{"formula": "LaNbGe", "sg": "P4/nmm", "xc": "ML-r²SCAN", "K0 [GPa]": 80}